Surrogate-model predictions

Formula & Theory & Remark & Work of separation W_sep [J/m2] \\
\hline
CuAl2-structured dimolybdenum boride (101)/lead (111) interface & ML-estimated r²SCAN+rVV10 & this method has passed no lab check, and failed one on pairs that react & 2.31 \\
hexagonal InGaO3 (11-20)/cubic zinc gallate (100) interface & ML-estimated r²SCAN+rVV10 & - & 2.45 \\
trigonal Ni2In3 (01-11)/hexagonal chromium aluminum carbide (10-10) interface & ML-estimated r²SCAN+rVV10 & - & 1.82 \\
hexagonal Ta2AlC (0001)/tetragonal cadmium diarsenide (100) interface & ML-estimated r²SCAN+rVV10 & this method failed a lab check: work of separation & 2.98 \\
cubic cobalt disilicide (110)/hexagonal cobalt (0001) interface & ML-estimated r²SCAN+rVV10 & - & 4.37 \\
tetragonal lithium hydroxide (001)/orthorhombic Sr2SnS4 (100) interface & ML-estimated r²SCAN+rVV10 & - & 0.44 \\
rutile-structured osmium dioxide (101)/iridium (111) interface & ML-estimated r²SCAN+rVV10 & this method has passed no lab check, and failed one on pairs that react & 2.53 \\
tetragonal titanium aluminide (001)/cubic calcium (111) interface & ML-estimated r²SCAN+rVV10 & - & 1.92 \\
Fm-3m TaC(100) on Cmmm CdUO4(010) & ML-estimated r²SCAN+rVV10 & this method failed a lab check: work of separation & 1.72 \\
B2 YAg (100)/orthorhombic titanium monosilicide (110) interface & ML-estimated r²SCAN+rVV10 & - & 2.83 \\
tetragonal diiron boride (001)/tetragonal Zr3Si (100) interface & ML-estimated r²SCAN+rVV10 & - & 3.81 \\
Pm-3m PrCd(110) on Pmmn Ag3Sn(100) & ML-estimated r²SCAN+rVV10 & - & 1.9 \\
orthorhombic Pd3B (001)/cubic silicon (110) interface & ML-estimated r²SCAN+rVV10 & this method failed a lab check: work of separation & 3.16 \\
I4/mmm K2UO4(001) on Fm-3m NaI(100) & ML-estimated r²SCAN+rVV10 & - & 0.36 \\
hexagonal yttrium diboride (11-20)/hexagonal Sc5Ge3 (10-10) interface & ML-estimated r²SCAN+rVV10 & - & 2.75 \\
cubic LaZn (110)/cubic lanthanum hafnate (110) interface & ML-estimated r²SCAN+rVV10 & this method failed a lab check: work of separation & 1.21 \\